Machine-learning estimates for real and hypothetical materials.

ML-r2SCAN+rVV10 run on NbTe2 (20-1) [C2/m] on top of Ga (100) [Cmce] (remark: this method failed a lab check) finished: interfacial work of separation = 0.6 J m⁻²
ML-r2SCAN+rVV10 run on amorphous germanium-tellurium-selenium (53 at.% Ge, 10 at.% Te and 37 at.% Se) (remark: a learned potential made the glass) finished: formation energy E_f = -0.1 eV atom⁻¹
ML-DFT (r2SCAN) run on BeTe (110)/Ti5Ge3 interface finished: interfacial energy = 0.9 J m⁻²
ML-hybrid DFT (HSE06) run on Na10Hf4O13 in P-1, Al on Hf's site (remark: further charges may be stable) finished: (0/−) thermodynamic transition level above the valence band edge = 1.3 eV